Values estimated by a neural network (not first-principles results)

Gd5Tc2O12 in C2/m, monoclinic, (31-3) surface, from the bulk band edges; ML-hybrid DFT (HSE06); ionization potential (IP): 5.49 eV